Estimated by a model fitted to DFT

## P63/mmc Co(0001) on Pm-3m SrMg(110)
surrogate r2SCAN+rVV10 results
work of separation: 2.34 J/m²

## R-3 MgTiO$_{3}$ (0001) on a F-43m ZnTe (111)B substrate
surrogate r2SCAN+rVV10 results
work of separation: 0.89 J/m²